Estimates, from a fitted model

For each compound: ML-estimated static permittivity; ML-estimated volume modulus [gigapascals]; ML-estimated enthalpy of formation ΔH_f [eV/atom]; ML-estimated elastic modulus E [GPa]
Ba3PrNb3O12 47.2 110 -3.27 150
CaNdGaO4 17.0 130 -3.16 160
PbTeO4 26.1 78 -1.23 90
DyGdO3 (space group Pnma) 23.1 150 -3.84 190
BiSb7O19 16.0 130 -1.51 180
PbZr0.4Pt0.6O3 84 130 -1.60 140
ErSnNbO6 19.9 170 -2.93 200
Sm2MnCuO6 19.7 160 -2.72 170
GdMg3SrAlO7 12.8 130 -3.31 200
SrIrO2B (space group I4/mcm) 12.8 140 -2.18 150
Ba2TmSbO6 19.2 150 -3.07 210
Rb0.76Sc0.9Hf0.24O2 15.4 100 -3.26 150
BaLiNiBrF4 8.1 45 -2.92 59
Sr2CeTaO6 26.6 130 -3.45 150
Ba5TaV3O15 12.9 63 -3.10 90
AlAs0.85P0.15 10.1 76 -0.64 110
Al0.81Sc0.19N 13.2 180 -1.71 250
NiO6Pr2Pt 16.5 180 -2.40 170
Ca3As8P2O26 8.8 68 -2.01 100
AsPTeSe2 32.3 26 -0.10 33
Ni0.08Zn1.92GeO4 7.3 120 -1.90 90
Ge0.03Si2.97N4 (space group P31c) 7.9 240 -1.23 340
Sr5Ta3.26Nb0.74O15 33.5 130 -3.30 170
SrZrGe3O9 9.9 100 -2.59 120